Machine-learning estimates, not calculations

P6/mmm YB2(10-10) on P-31m BaSb2O6(10-11) by estimated r2SCAN+rVV10 (remark: this method failed a lab check: work of separation) -> ideal work of separation 3.1 J/m^2
GeSe(100) grown on NaYS2(0001) by estimated r2SCAN+rVV10 -> ideal work of separation 0.4 J/m^2
Xe(111) grown on Ca2SnO4(010) by estimated r2SCAN+rVV10 -> ideal work of separation 0.2 J/m^2
Cu2O(110) grown on cubic SrZrO3(110) by estimated r2SCAN+rVV10 -> ideal work of separation 1.8 J/m^2